| Compound | Symmetry | Method | Remark | Result |
|---|---|---|---|---|
| β-(Al0.375Ga0.625)2O3/β-(Al0.75In0.25)2O3 interface, coherently strained to (−201)-oriented β-AlIn0.25Ga0.75O3 | - | an ML model of a dielectric-dependent hybrid+SOC | this method failed a lab check | hole barrier from the first layer into the second -0.08 eV |
| Mg6AuCd6Sn12Se23 | P1 | ML-HSEsol | - | estimated band gap 0.49 eV |